ML-DD-RSH-CAM predicts that the B<sub>Si</sub> defect in AgCuZnSiS<sub>4</sub> in I-4 (remark: further charges may be stable) has a trap depth E<sub>c</sub> − E<sub>t</sub> (0/-1) of 2.37 eV.